crystal; space group; method; 44 component of the elastic stiffness tensor in Voigt notation [GPa]
Ba3SbO6; R-3; ML-r²SCAN; 21.4
Au2CuPS4; P1; ML-r²SCAN; 18.9
KMo2O8Y; Pbcn; ML-r²SCAN; 19.1
GaIn7Si2Sr2; C2/m; ML-r²SCAN; 16.5
Ga3LaPd2RhY2; Amm2; ML-r²SCAN; 29.9
Au5Mg4Rh; P4/mmm; ML-r²SCAN; 59.6
ordered Ca0.2Sr0.8Al; P4/mmm; ML-r²SCAN; 38.1
Ca2F2O9Ti4; C2/m; ML-r²SCAN; 57.5
Ca6La2Rh; C2/m; ML-r²SCAN; 13.5
CaCdTe2; I-42d; ML-r2SCAN+rVV10; 6.5
In5RhAu4; P4/mmm; ML-r²SCAN; 24.6
Ag5Fe2Ga5; C2/m; ML-r²SCAN; 35.8
BaMnCoAs2; Cm; ML-r²SCAN; 31.8
Fe2Au5I2; C2/m; ML-r²SCAN; 14.7
CrNi12VZr2; P2_1/m; ML-r²SCAN; 92.4
B4F2O11Sm4; C2/c; ML-r²SCAN; 67.0
Eu3Si2As4; C2/c; ML-r²SCAN; 30.6
B2Pt3Tb; P6/mmm; ML-r²SCAN; 72.9
Al2Co9Hf; P4/mmm; ML-r²SCAN; 131.2
C2CoCrLa; I-4m2; ML-r²SCAN; 54.0
Ba2O8PtTiY2; Pnma; ML-r²SCAN; 62.4
Ag2AlBa; Pmmn; ML-r²SCAN; 11.0
Ge4La2PdRh3; P-4m2; ML-r²SCAN; 55.3
AuCa5S2; I4/mcm; ML-r²SCAN; 23.7